Surrogate-model predictions for materials that may not exist:

1. ScSb<sub>3</sub>S<sub>6</sub> (P2<sub>1</sub>/m): ML-HSE electronic part of the relative permittivity (ε<sub>el</sub>) 9.1
2. diarsenic pentaselenide (As<sub>2</sub>Se<sub>5</sub>) (P-1), (001) face: ML-r²SCAN IP 5.69 eV
3. amorphous La<sub>0.63</sub>Lu<sub>0.27</sub>Si<sub>0.1</sub>O<sub>0.62</sub>N<sub>0.62</sub>: ML-r2SCAN+rVV10 (remark: a learned potential made the glass) modulus of elasticity in tension 82 GPa
4. amorphous 88.9TiO<sub>2</sub>·8.3Ta<sub>2</sub>O<sub>5</sub>·2.8Lu<sub>2</sub>O<sub>3</sub>: ML-r2SCAN+rVV10 (remark: a learned potential made the glass) modulus of elasticity in tension 117 GPa
5. NbRuS<sub>4</sub> (P1): ML-r2SCAN+rVV10 shear modulus μ 27.1 GPa
6. Ag<sub>8</sub>Bi<sub>3</sub>Ta<sub>5</sub>O<sub>24</sub> (R-3m): ML-HSE predicted band gap 0.15 eV
7. elemental rhodium (Rh) (Fm-3m), dilute solid solution of germanium: ML-r²SCAN impurity solution energy relative to its pure element -0.80 eV
8. amorphous Al37Mg28S19Se16: ML-r2SCAN+rVV10 (remark: a learned potential made the glass) dens. 2.77 g/cc
9. Nb<sub>2</sub>NiS<sub>6</sub> (C2/m): ML-r2SCAN+rVV10 enthalpy of formation -0.94 eV atom⁻¹
10. cupric selenite (CuSeO<sub>3</sub>) (P2<sub>1</sub>/m): ML-r²SCAN electronic part of the relative permittivity (ε<sub>el</sub>) 4.30
11. LaAgO<sub>3</sub> (Pbcm): ML-r²SCAN total (electronic + ionic) dielectric constant 14.7
12. Ti<sub>3</sub>Rh<sub>5</sub>/CdS(0001) stack: ML-r2SCAN with HSE06 band edges (remark: this method failed a lab check) n-type Schottky barrier height -0.07 eV
13. amorphous Bi50Al50 oxynitride with 18% N: ML-r2SCAN+rVV10 (remark: a learned potential made the glass) formation energy -2.02 eV atom⁻¹
14. largely disordered Lu3W on amorphous HfO2: ML-r²SCAN (remark: a learned potential made the glass; this method failed a lab check) effective workfunction Φ<sub>eff</sub> 3.39 eV
15. strontium metasilicate (SrSiO<sub>3</sub>) (C2/c), P<sub>Si</sub> center: ML-HSE (remark: further charges may be stable) donor level (1+/0) above E<sub>v</sub> 4.94 eV
16. Cs2SnTe5 (I4/mcm): an ML model of an optimally tuned hybrid with spin-orbit coupling predicted band gap 1.23 eV
17. CaHfO3 (R-3), (0001) surface: ML-RPBE energy of adsorption of CO (GGA-RPBE) -0.28 eV
18. Sr<sub>2</sub>CaSn<sub>3</sub>O<sub>9</sub> (P1): ML-GW (G0W0@r2SCAN) predicted band gap 4.18 eV
19. AcLaSe<sub>3</sub> (P2<sub>1</sub>/c): ML-r2SCANh total (electronic + ionic) dielectric constant 19.0
20. amorphous SiO<sub>2</sub>/HfO<sub>2</sub> stack with an oxide layer whose cations are 75% thorium and 25% vanadium: ML-r²SCAN (remark: a learned potential made the glass; this method failed a lab check; the HfO2 is largely crystalline) V<sub>t</sub> shift -0.324 V
21. Sr<sub>2</sub>Ca<sub>2</sub>Be<sub>3</sub>(SO<sub>4</sub>)F<sub>12</sub> (P1): ML-r2SCAN+rVV10 predicted band gap 7.23 eV
22. MgTi<sub>2</sub>Cd<sub>6</sub>Ge<sub>2</sub>O<sub>14</sub> (Pma2): ML-r²SCAN total (electronic + ionic) dielectric constant 14.4
23. magnesium tellurite (MgTeO<sub>3</sub>) (Pbca): ML-r²SCAN hole mass 2.35 mₑ
24. NbNi<sub>3</sub>/GaSb(110) stack: ML-r2SCAN with HSE06 band edges (remark: this method failed a lab check) n-type Schottky barrier height 0.29 eV
25. Li<sub>3</sub>LuAt<sub>6</sub> (P312): ML-HSE predicted band gap 3.65 eV
26. Sc<sub>8</sub>BiSb<sub>7</sub>P<sub>8</sub> (P2<sub>1</sub>/c): ML-r²SCAN enthalpy of formation -0.94 eV atom⁻¹
27. NaAgMgBr<sub>4</sub> (Imma): ML-r2SCAN+rVV10 enthalpy of formation -1.35 eV atom⁻¹
28. Li<sub>28</sub>H<sub>26</sub>N<sub>4</sub>O<sub>8</sub> (P-1): ML-r2SCAN+rVV10 electron effective mass 1.45 mₑ
29. film of tetragonal CuAl<sub>2</sub>(101) on tetragonal Cu<sub>2</sub>ZnSiTe<sub>4</sub>(110), lattice match 3: ML-r2SCAN+rVV10 with HSE06 band edges (remark: this method failed a lab check) n-type Schottky barrier height 0.44 eV
30. CuP15 (P-1), Ge on P's site: ML-DD-RSH-CAM (remark: further charges may be stable) acceptor level (0/1-) above E<sub>v</sub> 0.63 eV
31. amorphous Al<sub>52</sub>N<sub>15</sub>H<sub>33</sub> (1.426 g/cm3): ML-r2SCAN+rVV10 (remark: a learned potential made the glass) formation energy -0.45 eV atom⁻¹
32. bilayer ThS<sub>3</sub>: ML-r2SCAN+rVV10 (remark: this method failed a lab check) interfacial work of separation 0.279 J/m^2